| compound | symmetry | system | functional | remark | ε(0/+) − E_v [eV] |
|---|---|---|---|---|---|
| ordered W0.5Mo0.5Se2 | P-6m2, no. 187 | nickel substitutional on tungsten (NiW) | ML-HSE06 | further charges may be stable | 0.2 |
| Cd2OSe | P-4m2, no. 115 | oxygen self-interstitial (O_i) | ML-r2SCAN+rVV10 with HSE06 band edges | further charges may be stable | 0.5 |
| BaSc2Te4 | Pnma | F on Te's site | ML-r2SCAN+rVV10 with HSE06 band edges | further charges may be stable | 1.0 |
| CuCd2AlSe4 | I-42m | Er on Cu's site | ML-HSE06 | further charges may be stable; 4f levels left out | 1.7 |